non-crystalline 45.6SiO$_2$–37.4MgO–10.5Al$_2$O$_3$–6.4Ta$_2$O$_5$ (mol%)
functional: ML-r²SCAN
remark: a learned potential made the glass
estimated E$_{gap}$ (incl. tail states): 4.18 eV

amorphous Si56W27Ta17 oxide
functional: ML-HSE06
remark: a learned potential made the glass
estimated E$_{gap}$ (incl. tail states): 4.51 eV

non-crystalline 88.9SiO$_2$–6.7Y$_2$O$_3$–4.4La$_2$O$_3$ (mol%)
functional: ML-HSE06
remark: a learned potential made the glass
estimated E$_{gap}$ (incl. tail states): 5.92 eV

non-crystalline 25Al$_2$O$_3$–41.2TiO$_2$–33.8SiO$_2$ (mol%)
functional: ML-HSE06
remark: a learned potential made the glass
estimated E$_{gap}$ (incl. tail states): 4.36 eV

non-crystalline Si$_{0.69}$Sr$_{0.14}$Ti$_{0.09}$Y$_{0.08}$O$_{1.129}$N$_{0.461}$
functional: ML-HSE06
remark: a learned potential made the glass
estimated E$_{gap}$ (incl. tail states): 3.51 eV

non-crystalline 54.2SiO$_2$–20.5Sc$_2$O$_3$–25.3MgO (mol%)
functional: ML-HSE06
remark: a learned potential made the glass
estimated E$_{gap}$ (incl. tail states): 5.53 eV

amorphous Si97Ta3 oxide
functional: ML-r²SCAN
remark: a learned potential made the glass
estimated E$_{gap}$ (incl. tail states): 5.06 eV

amorphous Sb87Al13 oxynitride with 12% N
functional: ML-HSE06
remark: a learned potential made the glass
estimated E$_{gap}$ (incl. tail states): 3.05 eV

non-crystalline 88.3SiO$_2$–11.7Ta$_2$O$_5$ (mol%)
functional: ML-HSE06
remark: a learned potential made the glass
estimated E$_{gap}$ (incl. tail states): 5.49 eV

non-crystalline Sb$_{23}$As$_6$Si$_8$Se$_{63}$
functional: ML-HSE06
remark: a learned potential made the glass
estimated energy gap excluding band tails: 2.13 eV

amorphous Sb71Al29 oxide
functional: ML-r²SCAN
remark: a learned potential made the glass
estimated E$_{gap}$ (incl. tail states): 2.57 eV

non-crystalline As$_{23}$Ge$_{20}$Si$_{13}$S$_{44}$
functional: ML-HSE06
remark: a learned potential made the glass
estimated energy gap excluding band tails: 2.29 eV

non-crystalline 77.7SiO$_2$–14.3La$_2$O$_3$–8TiO$_2$ (mol%)
functional: ML-r²SCAN
remark: a learned potential made the glass
estimated E$_{gap}$ (incl. tail states): 3.72 eV

non-crystalline 36.9Al$_2$O$_3$–46.2SiO$_2$–16.9Sc$_2$O$_3$ (mol%)
functional: ML-HSE06
remark: a learned potential made the glass
estimated E$_{gap}$ (incl. tail states): 5.54 eV

non-crystalline 28.3Y$_2$O$_3$–27.5Sc$_2$O$_3$–33.3SiO$_2$–10.8Al$_2$O$_3$ (mol%)
functional: ML-HSE06
remark: a learned potential made the glass
estimated E$_{gap}$ (incl. tail states): 5.41 eV

amorphous Si77Mg23 oxynitride with 27% N
functional: ML-r²SCAN
remark: a learned potential made the glass
estimated E$_{gap}$ (incl. tail states): 3.57 eV

non-crystalline As$_{25}$Ge$_{10}$Te$_{65}$
functional: ML-HSE06
remark: a learned potential made the glass
estimated energy gap excluding band tails: 1.33 eV

non-crystalline Te$_{0.94}$Mg$_{0.06}$O$_{1.611}$N$_{0.22}$
functional: ML-r²SCAN
remark: a learned potential made the glass
estimated E$_{gap}$ (incl. tail states): 2.13 eV

amorphous Ti67As24Sc9 oxide
functional: ML-HSE06
remark: a learned potential made the glass
estimated E$_{gap}$ (incl. tail states): 4.01 eV

non-crystalline As$_{33}$Ge$_{22}$S$_{32}$Se$_{13}$
functional: ML-HSE06
remark: a learned potential made the glass
estimated energy gap excluding band tails: 2.16 eV

non-crystalline Ge$_{30}$Si$_{16}$Ga$_{39}$S$_{15}$
functional: ML-r2SCAN+D3
remark: a learned potential made the glass
estimated energy gap excluding band tails: 1.57 eV

non-crystalline Si$_{0.7}$Sr$_{0.3}$O$_{1.236}$N$_{0.309}$
functional: ML-HSE06
remark: a learned potential made the glass
estimated E$_{gap}$ (incl. tail states): 4.44 eV

non-crystalline Ge$_{23}$Sb$_9$S$_{51}$Se$_{17}$
functional: ML-HSE06
remark: a learned potential made the glass
estimated energy gap excluding band tails: 2.76 eV

non-crystalline 42.3La$_2$O$_3$–46.2SiO$_2$–11.5Y$_2$O$_3$ (mol%)
functional: ML-r²SCAN
remark: a learned potential made the glass
estimated E$_{gap}$ (incl. tail states): 4.32 eV

non-crystalline La$_{0.65}$Si$_{0.35}$O$_{1.459}$N$_{0.144}$
functional: ML-HSE06
remark: a learned potential made the glass
estimated E$_{gap}$ (incl. tail states): 4.67 eV

non-crystalline Ge$_{12}$As$_7$Te$_{65}$Se$_{16}$
functional: ML-r2SCAN+D3
remark: a learned potential made the glass
estimated energy gap excluding band tails: 1.05 eV

non-crystalline Si$_{0.72}$Sc$_{0.28}$O$_{1.07}$N$_{0.527}$
functional: ML-r²SCAN
remark: a learned potential made the glass
estimated E$_{gap}$ (incl. tail states): 3.17 eV

non-crystalline Si$_{0.81}$Sc$_{0.11}$Ta$_{0.08}$O$_{1.729}$N$_{0.171}$
functional: ML-r²SCAN
remark: a learned potential made the glass
estimated E$_{gap}$ (incl. tail states): 3.49 eV

amorphous Mg45Al35Ta20 oxide
functional: ML-r²SCAN
remark: a learned potential made the glass
estimated E$_{gap}$ (incl. tail states): 4.00 eV

amorphous Ge18As30Te52
functional: ML-r2SCAN+D3
remark: a learned potential made the glass
estimated energy gap excluding band tails: 1.03 eV

amorphous Al oxynitride with 28% N
functional: ML-r²SCAN
remark: a learned potential made the glass
estimated E$_{gap}$ (incl. tail states): 3.04 eV

non-crystalline TaO$_{2.317}$N$_{0.122}$
functional: ML-HSE06
remark: a learned potential made the glass
estimated E$_{gap}$ (incl. tail states): 4.07 eV